Learned estimates of DFT results for possibly hypothetical materials (not first-principles results).

formula & functional & remark & electron barrier [eV] \\
\hline
P-3m1 PtSe2(0001) on Fm-3m NiF2(110) & ML-r2SCAN+rVV10 with HSE06 band edges & this method failed a lab check & 2.8 \\
3C-Ag(100)/monoclinic B$_4$C(010) Schottky contact & ML-r2SCAN+rVV10 with HSE06 band edges & this method failed a lab check & 2.4 \\
hexagonal CuS(0001)/half-Heusler ZrCoBi(110) Schottky contact, fit 3 & ML-r2SCAN+rVV10 with HSE06 band edges & this method failed a lab check & 0.5 \\
orthorhombic CaAg(010)/rhombohedral AlF$_3$(01$\bar{1}$2) Schottky contact, fit 2 & ML-r2SCAN+rVV10 with HSE06 band edges & this method failed a lab check & 2.0 \\
rock-salt NbN(100)/orthorhombic V$_2$MoO$_8$(010) Schottky contact & ML-r2SCAN+rVV10 with HSE06 band edges & this method failed a lab check & -0.1 \\
P42/mnm Ti2N(210) on Pmn21 AgCu2PS4(010) & ML-r2SCAN+rVV10 with HSE06 band edges & this method failed a lab check & 1.7 \\
P6/mmm ZrB2(10-11) on Pnma SrZrO3(001) & ML-r2SCAN+rVV10 with HSE06 band edges & this method failed a lab check & 1.1 \\
monoclinic Ni$_3$Sn$_4$(001)/ReO3-type UO$_3$(100) Schottky contact & ML-r2SCAN+rVV10 with HSE06 band edges & this method failed a lab check & 0.4 \\
P21212 Pd7Se4(110) on P-1 Mg2V2O7(001) & ML-r2SCAN+rVV10 with HSE06 band edges & this method failed a lab check & 0.7 \\
cubic PtSn$_2$(111)/cubic ZnSe(110) Schottky contact, fit 2 & ML-r2SCAN+rVV10 with HSE06 band edges & this method failed a lab check & 1.1 \\
Pm-3m MgAu(100) on Fd-3m ZnGa2O4(110) & ML-r2SCAN+rVV10 with HSE06 band edges & this method failed a lab check & 0.5 \\
Pm-3m LaMg(111) on I-42m Cu2HgSiTe4(001) & ML-r2SCAN+rVV10 with HSE06 band edges & this method failed a lab check & 0.4 \\
cubic Ba$_3$SnO(100)/hexagonal SrP(10$\bar{1}$0) Schottky contact & ML-r2SCAN+rVV10 with HSE06 band edges & this method failed a lab check & 0.3 \\
orthorhombic CuSe$_2$(010)/t-HfO$_2$(100) Schottky contact, fit 3 & ML-r2SCAN+rVV10 with HSE06 band edges & this method failed a lab check & 4.3 \\
tetragonal WSi$_2$(110)/orthorhombic ScAlN$_2$(100) [wurtzite (11-20)] Schottky contact & ML-r2SCAN+rVV10 with HSE06 band edges & this method failed a lab check & 1.7 \\
Cmcm YGe3(010) on P42/mnm MgF2(100) & ML-r2SCAN+rVV10 with HSE06 band edges & this method failed a lab check & 1.5 \\
hexagonal ZrB$_2$(0001)/orthorhombic La$_2$TiO$_5$(010) Schottky contact & ML-r2SCAN+rVV10 with HSE06 band edges & this method failed a lab check & 1.0 \\
Im-3m Fe(110) on I-42m Cu2HgGeS4(001) & ML-r2SCAN+rVV10 with HSE06 band edges & this method failed a lab check & 0.5 \\
face-centered cubic Pd(110)/Sr$_2$ZnO$_3$(001) (C2/c) Schottky contact, fit 2 & ML-r2SCAN+rVV10 with HSE06 band edges & this method failed a lab check & 2.1 \\
tetragonal Pt$_3$Ge(101)/TiO$_2$(101) (P4$_2$/mnm) Schottky contact & ML-r2SCAN+rVV10 with HSE06 band edges & this method failed a lab check & 0.8 \\
cubic YPt$_3$(100)/layered perovskite Ca$_3$Ti$_2$O$_7$(100) Schottky contact, fit 2 & ML-r2SCAN+rVV10 with HSE06 band edges & this method failed a lab check & 0.4 \\
orthorhombic VB(010)/monoclinic Ta$_2$O$_5$(110) Schottky contact & ML-r2SCAN+rVV10 with HSE06 band edges & this method failed a lab check & 0.7 \\
P63/mmc Ti3Al(20-21) on Pnma SrSnO3(010), fit 3 & ML-r2SCAN+rVV10 with HSE06 band edges & this method failed a lab check & -0.1 \\
P63/mmc Ho(10-11) on R-3m La2GeI2(0001) & ML-r2SCAN+rVV10 with HSE06 band edges & this method failed a lab check; 4f levels left out & -0.1 \\
hexagonal NiSb(0001)/cubic BeSe(110) Schottky contact, fit 2 & ML-r2SCAN+rVV10 with HSE06 band edges & this method failed a lab check & 1.6 \\
α-Co$_2$Si(100)/monoclinic HgCdO$_2$(010) Schottky contact & ML-r2SCAN+rVV10 with HSE06 band edges & this method failed a lab check & 0.0 \\
cubic Nb$_3$Al$_2$C(110)/monoclinic Ga$_4$GeO$_8$(001) Schottky contact & ML-r2SCAN+rVV10 with HSE06 band edges & this method failed a lab check & 0.5 \\
AlB2-type ThNi$_2$(10$\bar{1}$1)/tetragonal FeGa$_3$(001) Schottky contact & ML-r2SCAN+rVV10 with HSE06 band edges & this method failed a lab check & 0.5 \\
rock-salt NbN(100)/rhombohedral RbTbSe$_2$(0001) Schottky contact & ML-r2SCAN+rVV10 with HSE06 band edges & this method failed a lab check; 4f levels left out & 2.5 \\
orthorhombic PdSi(101)/tetragonal K$_2$PdCl$_4$(111) Schottky contact & ML-r2SCAN+rVV10 with HSE06 band edges & this method failed a lab check & 0.7 \\
hexagonal Sc$_5$Si$_3$(0001)/triclinic Mg$_2$V$_2$O$_7$(010) Schottky contact & ML-r2SCAN+rVV10 with HSE06 band edges & this method failed a lab check & 0.5 \\
trigonal Ag$_2$F(01$\bar{1}$1)/tetragonal InGaAs$_2$(100) [zincblende (110)] Schottky contact & ML-r2SCAN+rVV10 with HSE06 band edges & this method failed a lab check & 0.2 \\